Surrogate-model predictions

1. monoclinic HfO2, Nb_Hf-Ti_Hf complex: estimated HSE06 (remark: shallow levels aren't counted) transition level above valence band (+2/+1) 0.13 eV
2. 4H-SiC [P63mc], interstitial F beside an Al atom occupying a Si site: estimated HSE06 (remark: shallow levels aren't counted) 0/-2 level, VBM-referenced 1.59 eV